Estimates, from a fitted model

For each compound: ML-estimated T_m [K]; ML-estimated shear modulus μ [GPa]; ML-estimated volume per atom [Å³]; ML-estimated bulk modulus [GPa]; ML-estimated Debye temperature [K]
Bi9Fe8Sm26 1293, 26.0, 27.7, 53, 180
F 78.0, 3.52, 15.15, 4.01, 160
NbPd5 1664, 77, 14.91, 204, 330
AuC2CuF7N2 418, 7.1, 14.14, 14.9, 180
SrMnO2 1930, 54, 14.10, 104, 410
BiOs 1413, 52, 20.8, 116, 190
WMn2 2015, 118, 12.79, 231, 400
AgF3 505, 11.5, 13.76, 21.4, 210
AgAs2InSe6 790, 14.7, 24.9, 30.4, 180
Al3Fe2Si7 1210, 91, 14.00, 134, 620
I3RbZn (#221) 653, 6.2, 40.9, 12.5, 120
YCo 1379, 33.4, 20.0, 78, 290
Ag3Br3Cl2Zn 589, 5.8, 27.0, 20.4, 120
Ba3I9PbRb 866, 7.4, 44.3, 14.7, 110
Lu2O13Se5 942, 21.6, 14.64, 37.2, 250
PrTl 1427, 17.2, 29.1, 51, 150
Y2Mg18Pd3Au3 1027, 24.7, 20.8, 59, 270
Y2Mg 1212, 22.5, 29.5, 43.1, 260
ErMoO8PRb2 1255, 22.5, 16.76, 42.5, 280
BCoN2 1671, 128, 8.38, 245, 740
SmScCr2O6 2551, 105, 10.77, 198, 580
ZnGa4Ag2Se4S4 1242, 23.5, 22.6, 55, 250
F8SnSr3 (#225) 1347, 30.5, 16.06, 65, 330
Al2Ge (#227) 970, 37.5, 19.31, 71, 380